ML estimates for known or invented materials (not calculations).

Task: estimate the ML-r2SCAN meta-GGA result for orthorhombic VAgSi (Fmmm, no. 69).
Answer: −ε1/ε2 at 633 nm 0.0

Q: What does ML-r2SCAN meta-GGA give for NiNbAlIr (P4/m)?
A: The ε2 at 3 eV excluding the intraband (Drude) term is 20.